Machine-learning estimates, not calculations

ML-predicted r²SCAN+rVV10 predicts that the WN(0001) (P6̄m2)/Co₂MnSn(111) (Fm3̄m) interface has a separation work of 5.87 J m⁻².

ML-predicted r²SCAN+rVV10 gives the Nb₂GaC(0001) (P6₃/mmc)/TlErS₂(0001) (R3̄m) interface (remark: this method failed a lab check: work of separation) a separation work of 1.27 J m⁻².